According to ML-r2SCAN, Al in Ru at 400 K has a free energy of segregation to grain boundaries of -0.37 eV.
According to ML-r2SCAN, Pt solute in Ti at 550 K has a free energy of segregation to grain boundaries of -0.43 eV.
At the ML-r2SCAN level, Ba solute in Al at 550 K shows a free energy of segregation to grain boundaries of -2.25 eV.
According to ML-r2SCAN, Mg in Al at 800 K has a free energy of segregation to grain boundaries of -0.31 eV.
At the ML-r2SCAN level, H solute in W at 800 K shows a free energy of segregation to grain boundaries of -1.38 eV.
According to ML-r2SCAN, rhodium in hexagonal close-packed cobalt at 750 K has a free energy of segregation to grain boundaries of -0.18 eV.
According to ML-r2SCAN, Pb solute in Ti at 500 K has a free energy of segregation to grain boundaries of -0.35 eV.
At the ML-r2SCAN level, Ta solute in Ti at 700 K shows a free energy of segregation to grain boundaries of -0.21 eV.
According to ML-r2SCAN, Be in Cu at 850 K has a free energy of segregation to grain boundaries of -0.40 eV.
According to ML-r2SCAN, Ca solute in Cu at 500 K has a free energy of segregation to grain boundaries of -1.39 eV.
According to ML-r2SCAN, H solute in Co at 900 K has a free energy of segregation to grain boundaries of -0.20 eV.
According to ML-r2SCAN, Hf solute in Pt at 900 K has a free energy of segregation to grain boundaries of -0.02 eV.
According to ML-r2SCAN, V solute in Al at 600 K has a free energy of segregation to grain boundaries of -0.22 eV.
At the ML-r2SCAN level, Pb in Au at 600 K shows a free energy of segregation to grain boundaries of -0.47 eV.
At the ML-r2SCAN level, C solute in W at 550 K shows a free energy of segregation to grain boundaries of -2.85 eV.
At the ML-r2SCAN level, As solute in Ta at 850 K shows a free energy of segregation to grain boundaries of -1.42 eV.
According to ML-r2SCAN, Fe in Ti at 800 K has a free energy of segregation to grain boundaries of -0.38 eV.
According to ML-r2SCAN, Ru solute in Ni at 700 K has a free energy of segregation to grain boundaries of -0.23 eV.
According to ML-r2SCAN, F solute in Cu at 400 K has a free energy of segregation to grain boundaries of -1.01 eV.
At the ML-r2SCAN level, Mn solute in Ni at 500 K shows a free energy of segregation to grain boundaries of -0.22 eV.
According to ML-r2SCAN, Rh in hcp Co at 450 K has a free energy of segregation to grain boundaries of -0.19 eV.
According to ML-r2SCAN, Na in Au at 500 K has a free energy of segregation to grain boundaries of -0.25 eV.
According to ML-r2SCAN, Re solute in Ta at 400 K has a free energy of segregation to grain boundaries of -0.19 eV.
According to ML-r2SCAN, N solute in Pt at 500 K has a free energy of segregation to grain boundaries of -0.40 eV.